## SiSeS (C2/m), Cl on S's site
ML-HSE06 results
remark: further charges may be stable
transition level above valence band (+1/0): 1.74 eV

## Na2SiSe2S (#36), Si-on-Na antisite defect
ML-HSE06 results
remark: further charges may be stable
transition level above valence band (+1/0): 1.96 eV

## Mg2C (Fm-3m), interstitial Tl
ML-HSE06 results
remark: further charges may be stable
transition level above valence band (+1/0): 1.41 eV

## MnLiRbTe2 (#119), Te self-interstitial
ML-r2SCAN+rVV10 with HSE06 band edges results
remark: further charges may be stable
transition level above valence band (+1/0): 0.35 eV